Estimates, from a fitted model

ML-estimated c lattice parameter [Å]
RbNdSSe (R-3m, no. 166) = 25.43
CsInSi2S6 (R-3m, no. 166) = 16.84
Sr2Al3.8Au5.2 (R-3c, no. 167) = 8.40
BaCaCr4O8 (P-31m) = 11.44
YMn6Sn4.9Ge1.1 (P6/mmm, no. 191) = 8.86
H5Sn3 (P63/mcm, no. 193) = 6.08
Na2In3 (I4/mmm, no. 139) = 11.84
TbMn1.87Ni0.13Si2 (I4/mmm, no. 139) = 12.03
Hf4MnGe7 (P-3m1, no. 164) = 7.45
KClBa5Ru2O10 (P-3, no. 147) = 10.51
Tb3Fe0.1Ga1.6S6.3Se0.7 (P63, no. 173) = 6.71
KEuSe2N9 (P3121) = 8.08
YFe2P2 (I4/mmm, no. 139) = 9.12
SrAg4P2 (R-3m) = 21.00
MnC2S2(OF)6 (R-3) = 17.66
Cu3In2Se2 (R-3m) = 20.94
Nb2As0.12S0.88C (P63/mmc) = 12.45
KNdH2Se2O9 (P3121, no. 152) = 12.22
ZrCo3 (P63/mmc) = 10.74
RbK2Mn2F7 (I4/mmm, no. 139) = 13.79
CaCeAs2 (P63/mmc, no. 194) = 12.14
Zr0.93Fe0.07O2 (P42/nmc, no. 137) = 7.33
TlBTe2 (R-3m, no. 166) = 10.70
K3Mg2Cl7 (I4/mmm) = 18.99